Within ML-r2SCAN+rVV10, R-3c Zr3O(0001) on Pbcn MgNb2O6(100) (remark: this method failed a lab check) is found to have a work of separation of 3.11 J/m².

Within ML-r2SCAN+rVV10, a Ti<sub>5</sub>Si<sub>3</sub>(10-10) [P6<sub>3</sub>/mcm]/HgF<sub>2</sub>(110) [Fm-3m] junction (remark: this method failed a lab check) is found to have a work of separation of 5.36 J/m².

a BaAu<sub>2</sub>P<sub>4</sub>(001) [Fddd]/AlGaN<sub>2</sub>(010) [Pmc2<sub>1</sub>] [wurtzite (10-10)] junction was studied in ML-r2SCAN+rVV10 (remark: this method failed a lab check), where its work of separation equals 1.62 J/m².

P63mc AlN(10-10) on F-43m BAs(110) was studied in ML-r2SCAN+rVV10 (remark: this method failed a lab check), where its work of separation equals 1.68 J/m².